These calculated values have been blurred a little, so none is exact.

Going by approximate r2SCAN+rVV10 with HSE06 band edges, the hole barrier from InAs into Si for the InAs(100)/Si(100) interface should be about 0.5 eV.
The entry for Fd-3m C(100) on R-3m CaGa2As2(10-14) records the approximate r2SCAN+rVV10 with HSE06 band edges hole barrier from C into CaGa2As2 as about -1.65 eV.
As for the Ba2OTe(001)/ScAlN2(010) [wurtzite (10-10)] interface, the hole barrier from Ba2OTe into ScAlN2 with approximate r2SCAN+rVV10 with HSE06 band edges comes out at about 0.22 eV.
The approximate r2SCAN+rVV10 with HSE06 band edges value of the hole barrier from GaSb into Dy2O3 for the GaSb(110)/Dy2O3(110) interface (remark: 4f levels left out) is about 2.51 eV.
The hole barrier from CsO into SiC that approximate r2SCAN+rVV10 with HSE06 band edges assigns to Immm CsO(011) on F-43m SiC(110) is about 2.0 eV.
The short answer is that the approximate r2SCAN+rVV10 with HSE06 band edges hole barrier from BeO into MgGeAs2 for the BeO(10-10)/MgGeAs2(110) interface is -3.6 eV.
If you need the hole barrier from Ba5Ta4O15 into Ar for the Ba5Ta4O15(0001)/Ar(111) interface, approximate r2SCAN+rVV10 with HSE06 band edges gives about 6.0 eV.
Approximate r2SCAN+rVV10 with HSE06 band edges puts the hole barrier from BaMg2P2 into CdSe for P-3m1 BaMg2P2(0001) on F-43m CdSe(111)A at about 0.83 eV.
The predicted hole barrier from PdSe2 into Ag3PO4 for the PdSe2(001)/Ag3PO4(100) interface, using approximate r2SCAN+rVV10 with HSE06 band edges, is about 1.17 eV.
Checked the approximate r2SCAN+rVV10 with HSE06 band edges hole barrier from SnSe into Cu2ZnSiTe4 for Pnma SnSe(100) on I-42m Cu2ZnSiTe4(103) and got about 0.1 eV.
If you need the hole barrier from AlInN2 into Cu2O for the AlInN2(100) [wurtzite (11-20)]/Cu2O(111) interface, approximate r2SCAN+rVV10 with HSE06 band edges gives about -0.88 eV.
With exchange and correlation described by approximate r2SCAN+rVV10 with HSE06 band edges, the hole barrier from InSe into PbTiO3 for the InSe(0001) (P-6m2)/tetragonal PbTiO3(100) interface is about 0.50 eV.
The approximate r2SCAN+rVV10 with HSE06 band edges value of the hole barrier from In2Ge2O7 into Te for the In2Ge2O7(110)/Te(10-10) interface is -3.63 eV.
